Formula, Symmetry, Theory, r2SCAN E_g w/o SOC [eV]
Na₆CrPN₃, No. 146, ML-r2SCAN, 1.27